# Learned estimates of DFT results

| Formula | Symmetry | Theory | Phonon free energy at 200 K [meV/atom] |
|---|---|---|---|
| Pd6Co21Nb2 | Fm-3m | ML-r2SCAN | 15.9 |
| Au2ZnLiSr | P6mm | ML-r²SCAN+rVV10 | -11.6 |